These calculated values have been blurred a little, so none is exact.

With the approximate HSE06 + SOC functional, the CBM of In$_{0.125}$Al$_{0.375}$Ga$_{0.5}$P relative to GaP for a GaP/In$_{0.125}$Al$_{0.375}$Ga$_{0.5}$P heterostructure on a (001) Al$_{0.0625}$Ga$_{0.9375}$P substrate works out to about -0.22 eV.
Approximate HSE06 predicts the pairing energy (energy released on pairing) for neutral pair from neutral constituents for substitutional carbon on the nitrogen site paired with substitutional yttrium on the aluminum site ($\mathrm{C_{N}}$–$\mathrm{Y_{Al}}$) in wurtzite AlN (P6$_{3}$mc, no. 186) to be 1.11 eV.
The approximate HSE06 number for the pairing energy (energy released on pairing) for neutral pair from neutral constituents of substitutional gallium on the silicon site paired with substitutional oxygen on the carbon site ($\mathrm{Ga_{Si}}$–$\mathrm{O_{C}}$) in 4H-SiC is about 3.4 eV.
In this work, the energy of segregation from the bulk for Sn_Si at the a-Ni$_{0.50}$Si$_{0.50}$/Si contact (plane 3, site 3, 4 Si neighbours, sample 4) at the approximate r²SCAN (VASP, relaxed, cells: 2, spin orbit: False) level is about -0.19 eV.
Approximate r²SCAN+rVV10 with HSE06 band edges predicts the VBM of ZnTe relative to RbPrSe$_{2}$ for F-43m ZnTe(110) on R-3m RbPrSe2(10-14) (remark: 4f levels left out) to be 0.96 eV.
Our approximate r²SCAN (VASP, relaxed) estimate of the energy of segregation from the bulk for substitutional Sn on Ge site 8 of plane 5, with 1 Ge and 3 Si nearest neighbors, in wide sample 2 of an amorphous Ti$_{0.50}$(Si,Ge)0.50 contact to Si$_{0.5}$Ge$_{0.5}$ is about 0.34 eV.
This section concerns F on O's site next to Mg on Al's site in rhombohedral LaAlO3 (R-3c), whose (2+/+) double donor level above the valence band in approximate HSE06 is about -0.60 eV.
With approximate r2SCAN, the migration barrier for 3D percolation for diffusion of interstitial nickel in zinc-blende ZnTe (charge state 0) is 0.47 eV.
The approximate r2SCAN value of the impurity segregation energy (interface minus bulk GaN) for the copper interstitial at the interface between AlN and the GaN(0001) substrate (2.85×10¹⁴ cm⁻²) is about 0.3 eV.
We consider substitutional carbon on the oxygen site paired with substitutional nitrogen on the oxygen site ($\mathrm{C_{O}}$–$\mathrm{N_{O}}$) in monoclinic HfO$_{2}$ (P2$_{1}$/c, no. 14) (remark: a level of C_O–N_O may be missing), for which the approximate HSE06 (+/3-) transition level below the conduction band is about 1.8 eV.
At the approximate HSE06 level, the pairing energy (energy released on pairing) for neutral pair from neutral constituents for substitutional aluminum on the magnesium site paired with substitutional scandium on the magnesium site ($\mathrm{Al_{Mg}}$–$\mathrm{Sc_{Mg}}$) in periclase (MgO) is about 0.4 eV.
In the approximate PBE0 description of substitutional hafnium on the silicon site paired with substitutional magnesium on the silicon site ($\mathrm{Hf_{Si}}$–$\mathrm{Mg_{Si}}$) in low quartz (SiO$_{2}$) (remark: the host may rearrange around Hf_Si–Mg_Si(0)), the acceptor ionization energy (0/-) is about 3.88 eV.
For the dopant energy in bulk Ge relative to bulk Si$_{0.25}$Ge$_{0.75}$ for phosphorus replacing germanium or silicon at the interface between the Ge layer and the Si$_{0.25}$Ge$_{0.75}$(001) substrate (1.59×10¹⁴ cm⁻²) (remark: the alloy is an ordered stand-in), the approximate r2SCAN value is about 0.17 eV.
Approximate HSE06 puts the pairing energy (energy released on pairing) for Fermi level in the middle of the gap for zinc on a lattice site paired with an interstitial nickel atom ($\mathrm{Zn_{Si}}$–$\mathrm{Ni_{i}}$) in c-Si at about 0.8 eV.
With approximate r2SCAN, the VBM of In$_{0.25}$Ga$_{0.75}$N relative to GaN for the In$_{0.25}$Ga$_{0.75}$N-on-GaN(0001) heterointerface is 0.04 eV.
